Calculated results with some random noise added

According to approximate HSE06, V_Ca–V_Ca in calcium difluoride (CaF2) in #225 (remark: v_Ca–v_Ca(-4) may not be converged) has an association energy (energy released on pairing) for Fermi level at the conduction band minimum of -2.01 eV.

At the approximate r2SCAN level, F migration by the vacancy mechanism in In2O3 in Ia-3 (bixbyite, on O's site, paired with a vacancy of O, charge +3) (remark: The guest and the vacancy have formal charges of one sign, so they may repel, and be kept together only by the definition) shows an E_mig for 3D diffusion of 0.96 eV.

According to approximate HSE06, Al_Si–Hf_Si in beta-trisilicon tetranitride has an association energy (energy released on pairing) for Al_Si^- + Hf_Si^0 -> (Al_Si–Hf_Si)^- of 0.05 eV.

According to approximate HSE06, Ge_Al–Si_Al in α-aluminum(III) oxide in #167 has an association energy (energy released on pairing) for Ge_Al^+ + Si_Al^+ -> (Ge_Al–Si_Al)^2+ of -0.56 eV.